Values estimated by a neural network for materials that may not exist

ML-DFT-r2SCAN predicts that Ga1 N1 Zr3(010) surface (Cmcm) has a surface energy σ of 2.04 J m-2. ML-r2SCAN+rVV10 gives C2 N1 Ti3(01-11) surface (P-3m1) a surface energy σ of 2.30 J m-2.